Surrogate-model predictions

With surrogate HSE06, we obtain for interstitial C next to interstitial Li in θ-Al2O3 (C2/m) (remark: shallow levels aren't counted) a (4+/3+) defect level below the bottom of the conduction band of 6.4 eV.
Calculations on the Hf_Si-As_O complex in alpha-quartz silicon dioxide with ML-predicted HSE06 (remark: shallow levels aren't counted) yield a (3+/2+) defect level below the bottom of the conduction band of 6.78 eV.